Estimated by a model fitted to DFT

{"compound": "cubic ZnS", "system": "complex formed by C on the S site and As on the Zn site (C_S–As_Zn)", "method": "estimated HSE06", "pairing energy for Fermi level at the conduction band minimum (positive if bound) [eV]": -0.45}